Machine-learning estimates, not calculations

Formula	Space group	System	Method	Result
o-HfO2	Pca21	Va_{Hf}–Cu_{i} pair	surrogate HSE	E_bind (Fermi level at the host's own trapped hole's level, positive = bound) 1.8 eV
sapphire (Al2O3)	-	Cl_{O}–Cu_{i} pair	surrogate HSE	E_bind (Cl_{O}^{•} + Cu_{i}^{•} -> (Cl_{O}-Cu_{i})^{••}, positive = bound) -0.01 eV
AlN	-	Sn_{Al}–Fe_{i} pair	ML-HSE	E_bind (Sn_{Al}′ + Fe_{i}^{×} -> (Sn_{Al}-Fe_{i})′, positive = bound) 0.75 eV
4H-SiC	P63mc	Ru_{Si}–C_{i} pair	surrogate HSE	E_bind (Ru_{Si}^{•} + C_{i}^{×} -> (Ru_{Si}-C_{i})^{•}, positive = bound) 2.16 eV
β-Si3N4	P63/m	Sb_{Si}–O_{i} pair	estimated HSE	E_bind (Sb_{Si}^{•} + O_{i}^{×} -> (Sb_{Si}-O_{i})^{•}, positive = bound) 0.05 eV
Si2N2O	Cmc21	As on Si's site next to Ge on Si's site	ML-predicted HSE	E_bind (Fermi level at the valence band maximum, positive = bound) 0.08 eV
GaAs	-	Al_{Ga}–Fe_{i} pair	estimated HSE	E_bind (Al_{Ga}^{×} + Fe_{i}^{•} -> (Al_{Ga}-Fe_{i})^{•}, positive = bound) 0.06 eV
zincblende Si0.5Ge0.5	-	B_{Ge}–N_{Si} pair, compositionally ordered alloy	surrogate HSE	E_bind (B_{Ge}′ + N_{Si}^{×} -> (B_{Ge}-N_{Si})′, positive = bound) -0.11 eV
α-quartz SiO2	P3221	B on Si's site next to a vacancy of Si	estimated HSE	E_bind (B_{Si}^{×} + Va_{Si}^{×} -> (B_{Si}-Va_{Si})^{×}, positive = bound) 1.58 eV
zircon-type HfSiO4	-	Sn_{Si}–Sn_{Si} pair	ML-HSE	E_bind (Sn_{Si}′′ + Sn_{Si}′ -> (Sn_{Si}-Sn_{Si})′′′, positive = bound) -0.18 eV
rutile GeO2	-	Sb_{Ge}–Zn_{Ge} pair	ML-estimated HSE	E_bind (neutral pair from neutral constituents, positive = bound) 3.54 eV
diamond cubic Si	Fd-3m	Bi on Si's site next to interstitial Cr	ML-HSE	E_bind (Bi_{Si}^{×} + Cr_{i}^{•} -> (Bi_{Si}-Cr_{i})^{•}, positive = bound) 0.26 eV
ordered Hf0.5Zr0.5O2	Pc	Te_{O}–C_{i} pair, compositionally ordered alloy	ML-HSE	E_bind (Te_{O}^{••} + C_{i}^{••••} -> (Te_{O}-C_{i})^{••••••}, positive = bound) -0.69 eV
monoclinic ZrO2	-	Sn_{Zr}–Sn_{Zr} pair	surrogate HSE	E_bind (neutral pair from neutral constituents, positive = bound) 0.12 eV
Ge	-	C_{Ge}–Te_{Ge} pair	ML-predicted HSE	E_bind (C_{Ge}^{×} + Te_{Ge}^{••} -> (C_{Ge}-Te_{Ge})^{••}, positive = bound) -0.21 eV
InGaZnO4	P2/m	Si_{Ga}–O_{i} pair, compositionally ordered alloy	estimated HSE	E_bind (Si_{Ga}^{•} + O_{i}^{×} -> (Si_{Ga}-O_{i})^{•}, positive = bound) 0.21 eV
2H-WSe2	P63/mmc	Ti_{W}–Cl_{i} pair	ML-estimated HSE	E_bind (Fermi level at the valence band maximum, positive = bound) 0.88 eV
cuprite (Cu2O)	-	Sc_{Cu}–Co_{i} pair	ML-HSE	E_bind (neutral pair from neutral constituents, positive = bound) 0.66 eV
MgO	-	Br_{O}–Sr_{Mg} pair	ML-predicted HSE	E_bind (Fermi level at the valence band maximum, positive = bound) 0.12 eV
GaN	-	La_{Ga}–Zn_{Ga} pair	ML-predicted HSE	E_bind (La_{Ga}^{•} + Zn_{Ga}^{×} -> (La_{Ga}-Zn_{Ga})^{•}, positive = bound) 0.49 eV
GaP	-	Se_{P}–Va_{Ga} pair	ML-estimated HSE	E_bind (Fermi level in the middle of the gap, positive = bound) 1.75 eV